Q: What does ML-r2SCAN meta-GGA give for non-crystalline Al$_{23.5}$Si$_{13.8}$O$_{62.8}$ (remark: a learned potential made the glass)?
A: The energy of formation is -3.03 eV atom⁻¹.

Q: What does ML-RPBE give for a (111)-oriented BeMn$_{16}$B$_{15}$ surface (space group #38)?
A: The *OH adsorption energy ΔE from RPBE is -0.64 eV.

Q: What does ML-r2SCAN meta-GGA give for a (310)-oriented InCe$_2$Ge$_2$ surface (space group #127)?
A: The surface energy is 0.93 J/m².

Q: What does ML-r2SCAN meta-GGA give for CrMgO$_4$ (space group #62) (T = 300 K)?
A: The isotopically pure lattice thermal conductivity is 3.3 W m⁻¹ K⁻¹.

Task: estimate the ML-r2SCAN+rVV10 result for InGaP$_2$ (100) [zincblende (110)] on an As$_2$Te$_3$ (001) substrate, lattice match 2 (remark: this method failed a lab check).
Answer: work per unit area to separate the interface into two free surfaces 0.46 J/m²

Q: What does ML-r2SCAN+rVV10 give for amorphous Ge14Bi42Se44 (remark: a learned potential made the glass)?
A: The formation energy E$_f$ is -0.19 eV atom⁻¹.

Task: estimate the ML-r2SCAN meta-GGA result for the (110) surface of MgIrGeSn (space group F-43m).
Answer: surface energy 0.59 J/m²

Q: What does ML-r2SCAN meta-GGA give for SiO$_2$/HfO$_2$ (amorphous, oxide dipole layer with Sc/P = 50/50) (remark: a learned potential made the glass; this method failed a lab check; the HfO2 is largely crystalline)?
A: The gate threshold voltage shift is -0.272 V.

Task: estimate the ML-RPBE result for a (10-17)-oriented PtGe$_{64}$ surface (space group #166).
Answer: *COOH adsorption energy ΔE from RPBE -0.52 eV

Task: estimate the ML-r2SCAN meta-GGA result for a (001)-oriented PdMn$_4$Ta$_{13}$Li surface (space group #10).
Answer: vacuum work function 3.26 eV

Q: What does ML-r2SCAN meta-GGA give for Ba in Cu at 450 K?
A: The intergranular segregation free energy is -2.33 eV.

Q: What does ML-r2SCAN+rVV10 with HSE06 band edges give for Cu$_2$HgSiTe$_4$ (001) on a HfPdSn (110) substrate?
A: The VBO (Cu$_2$HgSiTe$_4$ − HfPdSn) is -0.15 eV.

Q: What does ML-r2SCAN with HSE06 band edges give for the GaAs (001)/V$_3$Rh interface (remark: this method failed a lab check)?
A: The Schottky barrier Φ$_n$ is 0.71 eV.

Task: estimate the ML-RPBE result for a (111)-oriented ZnGa$_2$Pr surface (space group #123).
Answer: RPBE-calculated oxygen adsorption energy ΔE_O* -1.01 eV

Task: estimate the ML-r2SCAN+rVV10 result for a (10-1)-oriented RaSe$_2$ surface (space group #15).
Answer: E$_{vac}$ − E$_{VBM}$ 4.68 eV

Q: What does ML-HSE06 on a learned potential's paths give for O vacancy diffusion in NaPb₂NdTi₄O₁₂ (space group Pm) (ion charge: -2, path: the easiest)?
A: The migration energy is 0.55 eV.

Task: estimate the ML model of a dielectric-dependent hybrid + spin-orbit coupling result for the interface of SrHf$_{0.5}$Ti$_{0.5}$O$_3$ with Y$_{0.5}$Bi$_{0.5}$ScO$_3$ grown on SrTiO$_3$(001) (remark: this method failed a lab check).
Answer: CBO (Y$_{0.5}$Bi$_{0.5}$ScO$_3$ − SrHf$_{0.5}$Ti$_{0.5}$O$_3$) 0.59 eV

Task: estimate the ML model of a dielectric-dependent hybrid + spin-orbit coupling result for the interface of β-Al$_{0.75}$Ga$_{1.25}$O$_3$ with β-Al$_{1.5}$Ga$_{0.5}$O$_3$ grown on β-Tl$_{0.5}$Ga$_{1.5}$O$_3$(010) (remark: this method failed a lab check).
Answer: VBO (β-Al$_{0.75}$Ga$_{1.25}$O$_3$ − β-Al$_{1.5}$Ga$_{0.5}$O$_3$) 0.18 eV

Task: estimate the ML-r2SCAN and r2SCAN+rVV10 result for NpMg$_2$K$_3$S$_6$ (space group #12).
Answer: static k value 11.0

Task: estimate the ML-r2SCAN+rVV10 with HSE06 band edges result for 1L BiOCl supported on Cd (10-10) (remark: this method failed a lab check).
Answer: Schottky barrier Φ$_n$ -0.29 eV

Task: estimate the ML-r2SCAN+rVV10 with HSE06 band edges result for the Cu$_3$Au (111)/LiF (001) (rock salt type) interface.
Answer: Schottky barrier Φ$_n$ 6.42 eV

Task: estimate the ML-r2SCAN meta-GGA result for a neutral vacancy on the Mg sublattice in SnMg$_2$ (space group #190) (Mg-rich limit).
Answer: ΔE$_f$ 0.66 eV

Task: estimate the ML-r2SCAN with hybrid band edges result for amorphous Ca0.9Al0.1O1.05 on 4H-SiC (remark: a learned potential made the glass; this method failed a lab check).
Answer: electron tunneling barrier -0.38 eV

Task: estimate the ML-r2SCAN with HSE06's shift result for non-crystalline Ti$_{13.3}$Hf$_{12.6}$Ba$_{5.4}$Al$_{4.7}$O$_{64.1}$ (remark: a learned potential made the glass; this method failed a lab check).
Answer: predicted Tauc gap 4.43 eV